Properties predicted by machine learning for materials that may not exist (not first-principles results).

At the ML-HSE06 level, C14H8FeF4N4O4 [P-1] shows an electronic permittivity of 2.81. According to ML-r2SCAN, Yb2HfAl3GaGe3 [P-3m1] has an energy of formation of -0.54 eV/atom. At the ML-r²SCAN+rVV10 with HSE06 band edges level, Pb$_{2}$OClF(001) on a BaPbO$_{3}$(121) substrate shows a valence offset (film less substrate) of 0.00 eV. According to ML-r2SCAN, zirconium scandium phosphide (ZrScP$_{2}$) [I4$_{1}$/amd] has a bulk modulus of 122 GPa.